According to ML-r2SCAN+rVV10, 1L BiOBr supported on VTe2 has a work per unit area to rigidly separate the interface of 0.23 J/m2. At the ML-r2SCAN+rVV10 level, amorphous Si0.52B0.18Na0.17Zr0.13O1.655 (remark: a learned potential made the glass) shows a Young modulus of 55 GPa. At the ML-r2SCAN, quasi-harmonic to first order level, cubic SnAuCu4 (space group F-43m, No. 216) shows a r2SCAN-calculated average linear thermal expansivity at room temperature of 20.4 ppm/°C. At the ML-r2SCAN with HSE06 band edges level, Au on Si's site in Au2SiO3 (space group P-3) (in the growth that favours it most) (remark: further charges may be stable) shows a defect formation enthalpy with the Fermi energy at midgap of 3.10 eV.